These calculated values have been blurred a little, so none is exact.

For the AlAs/GaAs(001) interface, the electron barrier from GaAs into AlAs at the approximate HSE06 hybrid DFT level of theory is about 0.11 eV.
The short answer is that the approximate r2SCAN meta-GGA electron barrier from GaAs into AlAs for the AlAs/GaAs(001) interface is 0.40 eV.
In this work, the electron barrier from Si into Si₀.₅Ge₀.₅ for the Si₀.₅Ge₀.₅-on-Si(001) heterojunction (remark: the alloy is an ordered stand-in) at the approximate HSE06 hybrid DFT level is 0.1 eV.
Evaluating the electron barrier from Si into Si₀.₅Ge₀.₅ for the Si₀.₅Ge₀.₅-on-Si(001) heterojunction (remark: the alloy is an ordered stand-in) with approximate HSE06 hybrid DFT gives about 0.1 eV.
For the InAs/GaSb(001) interface, we find the approximate r2SCAN meta-GGA electron barrier from GaSb into InAs to be about -0.66 eV.
The electron barrier from Si into Si₀.₇₅Ge₀.₂₅ obtained with approximate HSE06 hybrid DFT for the Si₀.₇₅Ge₀.₂₅-on-Si(110) heterojunction (remark: the alloy is an ordered stand-in) is about -0.11 eV.
The approximate r2SCAN meta-GGA prediction for the electron barrier from Si into GaP of the GaP-on-Si(001) heterojunction is 0.34 eV.
The electron barrier from Si into Ge for the interface of Ge on Si(001), according to approximate HSE06 hybrid DFT, is about 0.41 eV.
Next is the GaAs-on-Ge(001) heterojunction, where approximate r2SCAN meta-GGA puts the electron barrier from Ge into GaAs at -0.23 eV.
The electron barrier from Si₀.₂₅Ge₀.₇₅ into Ge that approximate r2SCAN meta-GGA assigns to the interface of Ge on Si0.25Ge0.75(001) (remark: the alloy is an ordered stand-in) is 0.29 eV.
Estimated electron barrier from In₀.₅Ga₀.₅As into In₀.₅Al₀.₅As for the interface of In0.5Al0.5As on In0.5Ga0.5As(001) (approximate HSE06 hybrid DFT): about 0.48 eV.
The approximate r2SCAN meta-GGA number for the electron barrier from GaN into Al₀.₂₅Ga₀.₇₅N of the Al₀.₂₅Ga₀.₇₅N/GaN(0001) interface is 0.3 eV.
Result for the Si₀.₇₅Ge₀.₂₅-on-Si(110) heterojunction (remark: the alloy is an ordered stand-in), approximate HSE06 hybrid DFT level, electron barrier from Si into Si₀.₇₅Ge₀.₂₅: 0.0 eV.
